Estimates for ideal, clean interfaces

I4/mmm Sr2ZnN2(110)/I4/mmm Sr4P2O(001) interface by ML-r²SCAN+rVV10 => ideal work of separation 1.05 J m-2